Surrogate-model predictions

## GeO$_2$ [P4$_2$/mnm, no. 136], interstitial C diffusion, rutile, doubly negative
surrogate HSE results
migration barrier: 1.8 eV

## baddeleyite-type HfO$_2$, Be dopant on a Hf site paired with a Fe dopant on a Hf site (Be$_\text{Hf}$–Fe$_\text{Hf}$)
surrogate HSE results
pairing energy (positive = bound) for neutral pair from neutral constituents: 0.87 eV

## 2H-WS$_2$ [P6$_3$/mmc, no. 194], Ge dopant on a W site paired with a Sn dopant on a W site (Ge$_\text{W}$–Sn$_\text{W}$)
ML-estimated HSE results
remark: shallow levels aren't counted
(0/-1) thermodynamic transition level above the valence band edge: 0.1 eV

## cubic GaAs, N dopant on an As site paired with K at an interstitial site (N$_\text{As}$–K$_\text{i}$)
ML-estimated HSE results
pairing energy (positive = bound) for neutral pair from neutral constituents: -0.03 eV

## wurtzite AlN [P63mc], B on Al's site next to P on Al's site
surrogate HSE results
pairing energy (positive = bound) for B$_\text{Al}^{×}$ + P$_\text{Al}^{×}$ ⇌ (B$_\text{Al}$–P$_\text{Al}$)$^{×}$: 0.72 eV

## SiC [F$\bar{4}$3m, no. 216], interstitial Co diffusion, 3C, doubly positive
ML-estimated r²SCAN results
migration barrier: 2.43 eV

## β-Ga$_2$O$_3$, Te dopant on an O site paired with a W dopant on a Ga site (Te$_\text{O}$–W$_\text{Ga}$)
ML-predicted HSE results
pairing energy (positive = bound) for Te$_\text{O}^{×}$ + W$_\text{Ga}^{•••}$ ⇌ (Te$_\text{O}$–W$_\text{Ga}$)$^{•••}$: 0.18 eV

## rhombohedral perovskite AlLaO$_3$, O-on-La antisite paired with a La vacancy (O$_\text{La}$–V$_\text{La}$)
ML-HSE results
pairing energy (positive = bound) for O$_\text{La}$′′ + V$_\text{La}$′′′ ⇌ (O$_\text{La}$–V$_\text{La}$)′′′′′: -0.35 eV